The numbers that follow are not calculations or measurements: all are machine-learned estimates of what the specified method would give. Some random noise has been added.

In ML-HSE06, the total neutral-cluster binding energy associated with a vacancy with one Si and one Sn on neighbouring lattice sites in germanium is about 1.0 eV.
The ML-HSE06 result for the pair binding strength (energy by which the neutral pair lies below its separate neutral constituents) of the Au-on-Ge substitution with Cr at an interstitial site as its nearest neighbour in SiGe, ordered as zinc blende (the real alloy is random) is 2.0 eV.
With ML-HSE06, the pair binding energy (energy of the isolated neutral defects minus that of the neutral pair) for B on the Ge sublattice as a nearest neighbour of the Co_i defect in germanium is about 0.70 eV.
Evaluating the pair dissociation energy (energy needed to split the neutral pair into isolated neutral defects) for substitutional Nb on the Si site as a nearest neighbour of Pd at an interstitial site in SiGe, ordered as zinc blende (the real alloy is random) with ML-HSE06 gives 0.9 eV.
